{"compound": "TiSn3O8", "space_group": "Immm", "system": "Ti-site Al (AlTi), under the most favorable growth conditions for the defect", "method": "ML-r2SCAN with HSE06 band edges", "remark": "further charges may be stable", "formation energy with Fermi level in mid gap [eV]": 0.5}
{"compound": "Mg4Te3Se", "space_group": "Pmn21", "system": "interstitial Mg, in the growth that favours it most", "method": "ML-r2SCAN+rVV10 with HSE06 band edges", "remark": "further charges may be stable", "formation energy with Fermi level in mid gap [eV]": 0.7}
{"compound": "LiBeP", "space_group": "P4/nmm", "system": "Li monovacancy (VLi), under the most favorable growth conditions for the defect", "method": "ML-r2SCAN with HSE06 band edges", "remark": "further charges may be stable", "formation energy with Fermi level in mid gap [eV]": 0.0}
{"compound": "ordered Ga0.5Al0.5P", "space_group": "R3m", "system": "H at an interstitial site (H_i)", "method": "an ML model of the study of a defect (r2SCAN, against HSE06's band edges)", "remark": "further charges may be stable", "defect's formation energy in mid-gap, under the growth that favours it [eV]": 2.1}
{"compound": "BeSiN2", "space_group": "P41212", "system": "interstitial Ag", "method": "an ML model of the study of a defect (r2SCAN, against HSE06's band edges)", "remark": "further charges may be stable", "defect's formation energy in mid-gap, under the growth that favours it [eV]": 7.6}
{"compound": "ZnInAsTe", "space_group": "R3m", "system": "Zn-site Al (AlZn), under the most favorable growth conditions for the defect", "method": "ML-r2SCAN with HSE06 band edges", "remark": "further charges may be stable", "formation energy with Fermi level in mid gap [eV]": 0.0}
{"compound": "PuB6O12", "space_group": "R-3", "system": "O-site N (NO), under the most favorable growth conditions for the defect", "method": "ML-r2SCAN with HSE06 band edges", "remark": "further charges may be stable", "formation energy with Fermi level in mid gap [eV]": 3.6}
{"compound": "Zr3SiO8", "space_group": "I-42m", "system": "Si-site Zn (ZnSi), under the most favorable growth conditions for the defect", "method": "ML-r2SCAN with HSE06 band edges", "remark": "further charges may be stable", "formation energy with Fermi level in mid gap [eV]": 0.6}
{"compound": "Al3SbO7", "space_group": "Cmcm", "system": "Sb-site Pt (PtSb)", "method": "an ML model of the study of a defect (r2SCAN, against HSE06's band edges)", "remark": "further charges may be stable", "defect's formation energy in mid-gap, under the growth that favours it [eV]": 0.8}
{"compound": "Ba2AgBiTe", "space_group": "P63/mmc", "system": "H at an interstitial site (H_i)", "method": "an ML model of the study of a defect (r2SCAN, against HSE06's band edges)", "remark": "further charges may be stable", "defect's formation energy in mid-gap, under the growth that favours it [eV]": 1.0}
{"compound": "SrCaCdP2", "space_group": "Cmc21", "system": "Ca-site Dy (DyCa), under the most favorable growth conditions for the defect", "method": "ML-r2SCAN with HSE06 band edges", "remark": "further charges may be stable", "formation energy with Fermi level in mid gap [eV]": 0.5}
{"compound": "Mg3BN3", "space_group": "P4/mmm", "system": "Be on B's site, in the growth that favours it most", "method": "ML-r2SCAN with HSE06 band edges", "remark": "further charges may be stable", "formation energy with Fermi level in mid gap [eV]": 0.3}